Within ML-r²SCAN, KInAgO3 (C2/m) is found to have an effective mass (holes) of 1.53 m₀.
K2MnAs2O7 (P-421m) was studied in ML-r2SCAN+U, where its B0 equals 41.9 GPa.
Ni2Te6RhSeS2 (P321) was studied in ML-r2SCAN+rVV10, where its ΔEf equals -0.25 eV per atom.
Rb3CrCl6 (R-3c) was studied in ML-HSE06, where its estimated bandgap equals 4.21 eV.
GdGaO3 (110) [Pnma]/GeO2 (100) [P42/mnm] was studied in ML-r2SCAN+rVV10 with HSE06 band edges (remark: 4f levels left out), where its valence band offset ΔEv (positive if lower in the substrate) equals 0.03 eV.
Within ML-r²SCAN, MgRh3P (Pm-3m) is found to have a plasma energy of 2.79 eV.
amorphous Ta69Hf15Ge9Co7 oxide was studied in ML-r2SCAN+rVV10 (remark: a learned potential made the glass), where its formation energy per atom (E_form) equals -2.97 eV per atom.
Within ML-r²SCAN, a film of MoPt2Si3 on Ga2AsP (001) is found to have an interfacial energy of 0.87 J/m^2.